Estimates, from a fitted model

For each compound: ML-estimated θ_D [K]; ML-estimated thermal conductivity [W/(m K)]; ML-estimated linear thermal expansion coefficient [10⁻⁶/K]; ML-estimated formation energy [eV/at.]
hexagonal LaGa0.2Ni4.8 (P6/mmm): 370 27.5 11.8 -0.27
Cu3La2Rb3F15: 290 1.37 18.0 -3.08
Rh0.46Ru0.54: 500 95 7.3 0.00
YbCl0.4La1.6Al9: 380 17.0 15.0 -0.46
BrPb2: 120 7.6 25.2 -0.47
Pd3MnNi2: 330 63 13.5 -0.20
AlB2Co2: 680 22.7 10.4 -0.39
ZrGe3: 410 24.6 12.3 -0.53
Mn2.66Sn1.34: 280 7.2 19.4 -0.07
Ba0.44Sr1.56ZnMoO6: 390 2.12 11.8 -2.60
Pb0.98Bi1.02Pd: 150 13.1 17.7 -0.22
LuAlCo2Ga2: 370 15.2 12.1 -0.50
OsGe2: 380 6.1 9.3 -0.10
Sr2Cr3V2O2: 360 4.23 12.7 -1.15
Ti5Cs4O12: 310 1.76 15.3 -2.99
Ir3Ga2Ce: 310 14.0 8.3 -0.70
tetragonal SrCu2P1.82Sb0.18 (I4/mmm): 300 14.9 16.4 -0.64
tetragonal SrPRh3 (P4/nmm): 270 16.6 11.2 -0.74
FeCrCaAs2: 260 3.03 15.1 -0.62
tetragonal Zr2Co0.7Fe0.3 (I4/mcm): 250 7.7 11.5 -0.27
Co0.88Nb3O0.5N3.5: 540 8.5 7.5 -1.14
MoRe2B0.94Si0.06: 410 21.2 6.3 -0.28
Cu3Ti: 350 28.5 14.2 -0.08
SrMnTiNbHf: 210 5.4 10.3 -0.03